Within ML-r2SCAN meta-GGA, rhombohedral Ba4Sr5Mn8SnO27 (space group No. 160) is found to have a formation energy per atom of -2.57 eV/atom.
Within ML-r2SCAN meta-GGA, monoclinic TiSnF6 (space group No. 15) is found to have a formation energy per atom of -3.20 eV/atom.
tetragonal Pm5Ag3 (space group No. 140) was studied in ML-r2SCAN meta-GGA, where its formation energy per atom equals -0.20 eV/atom.
tetragonal La3Pd12Ga (space group No. 123) was studied in ML-r2SCAN meta-GGA, where its formation energy per atom equals -0.70 eV/atom.
Within ML-optB86b-vdW, orthorhombic Al2TeO5 (space group No. 58) is found to have a formation energy per atom of -2.37 eV/atom.
Within ML-r2SCAN meta-GGA, orthorhombic Be5GeC2N2 (space group No. 59) is found to have a formation energy per atom of -0.45 eV/atom.
rhombohedral Cs2B12Cl12 (cesium dodecachlorododecaborate) (space group No. 148) was studied in ML-r²SCANh, where its formation energy per atom equals -1.12 eV/atom.
Within ML-r²SCAN+rVV10, rhombohedral CdAlPSe (space group No. 160) is found to have a formation energy per atom of -0.68 eV/atom.
Within ML-r2SCAN meta-GGA, tetragonal La2Cu5Zn (space group No. 116) is found to have a formation energy per atom of -0.14 eV/atom.
orthorhombic ScAl2N3 (space group No. 44) was studied in ML-HSEsol, where its formation energy per atom equals -1.60 eV/atom.
NaFeB3As (space group I4/mmm) was studied in ML-r2SCAN meta-GGA, where its formation energy per atom equals -0.12 eV/atom.
Within ML-r2SCAN meta-GGA, rhombohedral Ba4Sc2Ni14Rh7 (space group No. 160) is found to have a formation energy per atom of -0.15 eV/atom.